| crystal | space group | functional | estimated bandgap energy [eV] |
|---|---|---|---|
| Ni$_{6}$MgSi | P4/mmm | ML-hybrid DFT (HSE06) | 0.00 |
| Cs$_{6}$K$_{2}$Cu$_{6}$NiF$_{18}$ | Imm2 | ML-hybrid DFT (HSE06) | 1.62 |
| CuSb2Te3As5 | P2 | ML-hybrid DFT (HSE06) | 0.67 |
| LiAgSb2Te4 | R3m | ML-hybrid DFT (HSE06) | 0.74 |
| Ti$_{3}$Zn$_{3}$In$_{2}$TeO$_{15}$ | I4/mcm | ML-DD-r²SCANH | 4.33 |
| AgAs$_{3}$S$_{5}$ | C2/m | ML-DD-r²SCANH with spin-orbit coupling | 0.77 |
| C$_{24}$H$_{24}$BN | I-42m | ML-DD-r²SCANH | 6.18 |
| C$_{8}$H$_{2}$Mn$_{2}$O$_{6}$ | R-3 | ML-HSE06+D3 | 3.57 |